# Learned estimates of DFT results for possibly hypothetical materials

| Formula | Symmetry | Case | Method | Remark | Result |
|---|---|---|---|---|---|
| Cu2Hg4Ge2PdO12 | P-1 | - | ML-r2SCAN+U | - | formation energy -0.92 eV/atom |
| CoMnSe4 in bilayer form | - | - | ML-r2SCAN+rVV10 | this method failed a lab check | work of separation 0.444 J/m² |
| Ba2CaMoO6 | Fm-3m | (331) surface, from the bulk band edges | ML-r²SCAN | - | ionization potential 4.96 eV |
| HfPt3/InGaAs2(110) | - | - | ML-r²SCAN | - | interface energy 1.06 J/m² |
| glassy Ga2O3–SnO2 (65.3 mol% Ga2O3, 34.7 mol% SnO2) | - | - | ML-r2SCAN+rVV10 | a learned potential made the glass | density 5.65 g/cm³ |
| Sc2WMn3 | C2/m | - | ML-GGA-PBEsol | - | resistivity at 300 K 117 μΩ cm |
| I-42d MgGeAs2(001) on F-43m GaN(110) | - | - | ML-r2SCAN+rVV10 | this method failed a lab check | work of separation 1.65 J/m² |
| WSi2(001) (I4/mmm)/BaO2H2(001) (P2_1/c) | - | - | ML-r2SCAN+rVV10 with HSE06 band edges | this method failed a lab check | electron barrier 2.56 eV |